Surrogate-model predictions

compound & method & remark & work of separation [J/m²] \\
\hline
L12 Ni$_{3}$Si(110)/cubic RuSi(110) & ML-r²SCAN+rVV10 & this method failed a lab check: work of separation & 4.98 \\